Estimates, from a fitted model

For each compound: ML-estimated Debye temperature Θ_D [K]; ML-estimated atomic volume [Å³]; ML-estimated shear modulus [GPa]; ML-estimated volume modulus [GPa]
MgAgBi, 176 24 20.4 52
Ba<sub>2</sub>CaZn<sub>2</sub>As<sub>2</sub>O<sub>2</sub>, 273 21 39.2 59
Al<sub>0.7</sub>In<sub>0.3</sub>N, 661 11.7 101 180
BaCdSn<sub>2</sub>P<sub>4</sub>, 267 27 26.3 51
EuFe<sub>2</sub>B<sub>2</sub>, 397 13.2 73 100
Ba<sub>0.42</sub>Ni<sub>4</sub>Sb<sub>11</sub>Sn [Im-3], 257 23 42.7 80
Ti<sub>4</sub>Pd<sub>2</sub>O, 312 14.1 62 190
CoFe<sub>2</sub>As<sub>2</sub>, 347 13.3 58 120
SnCo<sub>3</sub>Na, 283 15.7 36.8 80
GaH<sub>7</sub>C<sub>3</sub>Te<sub>2</sub>, 190 14.7 6.4 11
Mn<sub>2.6</sub>Cd<sub>0.06</sub>Rh<sub>5</sub>B<sub>2</sub>, 356 12.3 86 210
Nd0.0188Ag0.12Pb0.9212Au1.94, 135 21 20.0 90
PrGa<sub>2</sub>Pt, 259 19.9 42.2 100
Zr<sub>5</sub>Sn<sub>2</sub>Al, 305 22 57 110
LaCoGe<sub>2</sub>Se<sub>4</sub>, 254 23 29.8 59
ZnInAgS<sub>3</sub>, 238 23 20.7 60
SrCu<sub>0.1</sub>Pd<sub>0.9</sub>Ge<sub>3</sub> [I4mm], 269 20 30.5 77
HoRh<sub>3</sub>, 304 16.2 70 170
CaFe<sub>4</sub>As<sub>12</sub>, 403 16.9 78 120
ZnBr, 158 27 9.5 19
Ba<sub>2</sub>Mn<sub>2</sub>CuAs<sub>2</sub>O<sub>2</sub>, 259 19.1 40.6 63
EuFO, 358 13.8 56 130
RuC<sub>2</sub>, 732 9.1 176 320
TiZrTaN<sub>3</sub>, 598 10.8 171 290
B<sub>2</sub>SiO<sub>5</sub>, 748 10.4 68 80
LaBiTeSO, 195 25 25.8 53
Fe<sub>0.8</sub>Co<sub>0.2</sub>, 450 11.8 78 160
GeIrAsS4, 235 21 21.8 33
Sc<sub>0.39</sub>Ge<sub>0.61</sub>S, 319 21 29.5 48
Mn<sub>4</sub>Pd<sub>6</sub>SnIr, 298 15.1 62 150
Li2Pt3Si, 271 13.7 57 160
IrCr<sub>2</sub>O<sub>9</sub>, 259 14.6 16.8 25